# Properties predicted by machine learning for known or invented materials (not first-principles results)

Crystal, Symmetry, System, Method, Ionisation energy of the defect's deepest level with respect to the closer band edge [eV]
Be₄ZrN₄, "P2/c, no. 13", interstitial Cl atom, "ML-r2SCAN, against HSE06's band edges", 1.05
Ta₄Nb₂O₁₅, "I4₁md, no. 109", interstitial Zn atom, "ML-r2SCAN, against HSE06's band edges", 0.458
BiSbTe₃, "P2/m, no. 10", interstitial Co atom, "ML-r2SCAN+rVV10, against HSE06's band edges", 0.165
BaMg₃Mn₄N₁₂, "I4mm, no. 107", Ge replacing N, "ML-r2SCAN, against HSE06's band edges", 0.52